Calculated results with some random noise added

Q: What does approximate HSE06 give for a complex of an Al_Hf substitution and aluminum replacing a hafnium atom in monoclinic HfO2?
A: The location of ε(0/-2) above the valence band edge is 1.52 eV.